formula	symmetry	theory	atomisation energy per atom [eV atom⁻¹]
Sc16RhCa47	I4/mmm	ML-r2SCAN meta-GGA	2.55
cubic KSnCl₃	-	ML-r2SCAN meta-GGA	3.13
Rb4AgBr5	I4	ML-r2SCAN+rVV10	3.01
La₄CdPbSe₄S₄	Cmcm	ML-r2SCAN meta-GGA	4.93
Sc₂AuS₂N₅	Fdd2	ML-r2SCAN meta-GGA	4.81
Ba₂YZn₆	P6/mmm	ML-r2SCAN meta-GGA	2.10
AgScGeSe₃	R3m	ML-r2SCAN+rVV10	4.12
Hf₄MgAg	Cmmm	ML-r2SCAN meta-GGA	5.03
ThPb₃	Pm3̄m	ML-r2SCAN meta-GGA	3.85
ZnW2O7	Pa-3	ML-r2SCAN meta-GGA	5.83
S₉H₇AuN₂O₂	P1̄	ML-r2SCAN+rVV10	3.35
La4MgS2	Cmcm	ML-r2SCAN+rVV10	4.93